Task: estimate the ML-r2SCAN result for Mg3ZrCu4 (R-3m).
Answer: bulk modulus B 88 GPa

Task: estimate the ML-PBEsol result for GdDy3Mg2Au12 (P6mm).
Answer: bulk modulus B 112 GPa

Task: estimate the ML-r2SCAN result for TaNb14Pd (Cmmm).
Answer: bulk modulus B 181 GPa

Task: estimate the ML-r2SCAN result for EuIr2Pt2 (I4/mmm).
Answer: bulk modulus B 193 GPa